Properties predicted by machine learning:

Calculations on Hf2Ni2AlSb [I-42d] with ML-r²SCAN yield a shear modulus of 88 GPa.